Estimates for ideal, clean interfaces

* TbPO4 (100) covered by NbTe4 (110): estimated r²SCAN+rVV10 (remark: this method failed a lab check: work of separation) work of separation 0.3 J/m²
* fcc Co (100) covered by ZrGe (010): estimated r²SCAN+rVV10 work of separation 3.67 J/m²